Estimates from a network trained on simulations for materials that may not exist (not first-principles results)

ML-r2SCAN run on Be [I-43m], (211) surface finished: electron work function = 4.76 eV